Machine-learning estimates, not calculations

1. 4H-silicon carbide, pair made of an interstitial N atom and an interstitial K atom: surrogate HSE06 pairing energy (positive means attraction) for K_i^{+} + N_i^{0} ⇌ (K_i–N_i)^{+} 0.57 eV